# Machine-learning estimates for materials that may not exist (not calculations)

ML-DFT-HSE06 predicts that MgTiO3 (Pnma) has an estimated Eg of 4.10 eV. ML-DFT-HSE06 predicts that CsThAgS3 (P21/m) has an estimated Eg of 2.79 eV. ML-DFT-HSE06 gives NaCaAgSiO4 (#82) an estimated Eg of 3.16 eV. ML-DFT-HSE06 predicts that Y3MgSn2 (Immm) has an estimated Eg of 0.00 eV. ML-DFT-HSE06 predicts that NbOI3 (#11) has an estimated Eg of 1.61 eV. ML-DFT-HSE06 predicts that CsTiCl3 (#187) has an estimated Eg of 2.15 eV. ML-GW (G0W0@r2SCAN) gives Sr6MgMnGa4Se13 (#2) an estimated Eg of 2.95 eV. ML-DFT-HSE06 gives SrZrAs2O8 (#12) an estimated Eg of 5.56 eV. ML-DFT-HSE06 predicts that Rb4Cu4HSeI3Cl4 (#160) has an estimated Eg of 2.88 eV. ML-DFT-HSE06 gives RbCeAgGe15Se13S5 (P4mm) an estimated Eg of 0.26 eV. ML-DFT-HSE06 predicts that Mg2AsCl (#51) has an estimated Eg of 2.24 eV. ML-DFT-HSE06 gives Ca5CuO6 (C2/m) an estimated Eg of 3.25 eV.